# Surrogate-model predictions for known or invented materials

With ML-r2SCAN+rVV10, we obtain for monoclinic SrSiO3(11-1) covered by cubic Cu3Au(100) (remark: this method failed a lab check) a work of separation W_sep of 0.78 J m-2.